Surrogate-model predictions

Crystal & Theory & Work of separation W_sep [J m-2] \\
\hline
trigonal Ta2C(0001)/tetragonal WSi2(001) interface & ML-r2SCAN+rVV10 & 4.9 \\